ML-r2SCAN gives MnPdAu$_2$ in No. 119 an atomization energy per atom of 3.87 eV/atom.